Surrogate-model predictions

Q: What does ML-estimated hybrid DFT (HSE06) give for the Cu–Fe complex (Cu_i–Fe_Al) in α-alumina?
A: The pair binding energy for (Fe_Al-Cu_i)^+1 formed from Fe_Al^0 + Cu_i^+1 (positive = bound) is 0.54 eV.

Task: estimate the ML-predicted hybrid DFT (HSE06) result for the H–Cu complex (H_i–Cu_i) in monoclinic hafnium oxide.
Answer: pair binding energy for Fermi level at the host's own trapped hole's level (positive = bound) -0.79 eV

Q: What does ML-hybrid DFT (HSE06) give for the Li–Sb complex (Li_i–Sb_Si) in c-silicon?
A: The pair binding energy for neutral pair from neutral constituents (positive = bound) is -0.1 eV.

Task: estimate the ML-predicted hybrid DFT (HSE06) result for the P–Ge complex (P_Si–Ge_Si) in zircon-type hafnium silicate.
Answer: pair binding energy for (Ge_Si-P_Si)^+1 formed from Ge_Si^0 + P_Si^+1 (positive = bound) -0.06 eV